{"compound": "V3Cu9Ni3Sn4Pd36", "space_group": "P4/mmm, no. 123", "method": "ML-DFT (r2SCAN)", "Debye temperature [K]": 319}